ML estimates for real and hypothetical materials:

## SmOsSi3 (I4mm), (001) surface
ML-r2SCAN meta-GGA results
surface energy: 1.62 J/m²

## TaFe8Ru7Au16 (P4/mmm)
ML-r2SCAN meta-GGA results
formation energy: 0.06 eV per atom

## Ti$_{2}$O$_{5}$ (Fdd2), (110) facet, from the bulk band edges
ML-HSE06 hybrid DFT results
ionization energy: 8.06 eV

## melt-quenched amorphous Si$_{0.06}$Sb$_{0.31}$S$_{0.63}$
ML-r2SCAN+D3 results
remark: a learned potential made the glass
predicted gap without tail states: 1.96 eV